Note: every value here is a machine-learned estimate of the named method's result; none was calculated or measured. Some random noise has been added.

The entry for substitutional Te at the interface of Sc5Si3 (Mn5Si3 type) on Si (111) (remark: an idealized interface) records the surrogate r²SCAN interface segregation energy (referenced to the dopant inside the semiconductor, negative if the best interface site attracts it) as about -2.7 eV.
The surrogate r²SCAN data give the interface segregation energy (lowest-energy interface site minus semiconductor bulk site) for one Pt atom in an interstitial position at an interface site in the Ga (α-gallium)/Si (001) stack (remark: an idealized interface) as -2.38 eV.
Evaluating the energy of segregation (dopant at the optimal interface site minus dopant in the semiconductor) for Cu on Ge (110) with substitutional Te on the Ge site at the interface (remark: an idealized interface) with surrogate r²SCAN gives about -2.24 eV.
With exchange and correlation described by surrogate r²SCAN, the segregation energy (final minus initial energy as the dopant leaves the semiconductor interior for the best interface site) for interstitial Mn at the boundary between Si (001) and a film of La5Si3 (remark: an idealized interface) is about -1.8 eV.
Property: bulk-to-interface transfer energy (dopant energy at the best interface site minus that in the semiconductor); system: one Ag atom in an interstitial position at the plane of contact between ZrPt3 and Si (111) (remark: an idealized interface); surrogate r²SCAN value: about -2.5 eV.
What does surrogate r²SCAN give for the minimum segregation energy (interface minus semiconductor interior, at the most favourable site) of a single Sn atom replacing Si at the NbGe2/Si (001) interface (remark: an idealized interface)? -0.3 eV.
The predicted solute segregation energy (energy with the dopant at its preferred interface site less that with it in the semiconductor) for the TiSi/SiGe (110) heterointerface hosting Na at an interstitial site (remark: an idealized interface), using surrogate r²SCAN, is -0.5 eV.
Based on surrogate r²SCAN, the best-site segregation energy for S substituting for Si at the plane of contact between GdSi and SiGe (001) (remark: an idealized interface) is estimated at -6.63 eV.
Modelling the W/SiGe (001) interface with S substituting for Si (remark: an idealized interface) with surrogate r²SCAN, one finds that the dopant segregation energy is -2.40 eV.
Q: What is the surrogate r²SCAN segregation energy (dopant energy at the best interface site minus that inside the semiconductor) for an interstitial B atom at the interface of Si (110) with an overlayer of Mo (remark: an idealized interface)? A: about -3.5 eV.
When the Cu interstitial at the interface of Si (110) with an overlayer of ErBi (remark: an idealized interface) is treated with surrogate r²SCAN, the segregation energy per atom (most stable interface position minus a position inside the semiconductor) is about -1.7 eV.
The predicted dopant segregation energy (best interface site relative to the semiconductor interior, negative if the interface is preferred) for Bi on the Si sublattice located at the SiGe (001)/EuSi2 boundary (remark: an idealized interface), using surrogate r²SCAN, is about -1.2 eV.
We consider an extra vanadium atom between lattice sites sitting between the Ta5Si3 film and the Si (111) surface (remark: an idealized interface), for which the surrogate r²SCAN segregation energy is about -2.1 eV.
The minimum segregation energy (interface minus semiconductor interior, at the most favourable site) obtained with surrogate r²SCAN for the H_i defect placed at the Ir (fcc)-on-SiGe (110) interface (remark: an idealized interface) is -0.81 eV.
